Estimates from a network trained on simulations for real and hypothetical materials.

At the ML-r²SCAN+rVV10 level, ScIrCu2 (331) in F-43m shows a specific surface energy of 1.94 J m-2.